Machine-learning estimates for materials that may not exist (not first-principles results)

| Crystal | Symmetry | System | Method | Remark | Result |
|---|---|---|---|---|---|
| glassy Ga0.38Sb0.46Te0.16 | - | - | an ML model of a learned potential | - | ρ 5.5 g/cm3 |
| K2Mg(SO4)2·2H2O | #2 | - | ML-DFT (r2SCAN) | - | m_h* 12 m₀ |
| tetragonal MnIr(110) on top of tetragonal BaTiO3(100) | - | - | ML-r2SCAN+rVV10 with HSE06 band edges | this method failed a lab check | n-SBH 0.4 eV |
| BeSnP2 | I-42d | interstitial P | ML-r2SCAN with HSE06 band edges | further charges may be stable | acceptor ionization energy (0/-) 1.1 eV |
| Ag2SbPd3Pt4 | #71 | - | ML-DFT (r2SCAN) | - | ΔH_f -0.2 eV atom⁻¹ |
| Li(110)/Ti-terminated Ti2AlN(0001) interface | - | - | ML-r2SCAN+rVV10 | this method failed a lab check | work of separation (WoS) 2.2 J/m2 |
| La8Ga8Co3Ag4Rh9 | P3m1 | - | ML-DFT (r2SCAN) | - | shear modulus μ 29 GPa |
| Mn2N | #31 | - | ML-DFT (r2SCAN) | - | ΔH_f -0.4 eV atom⁻¹ |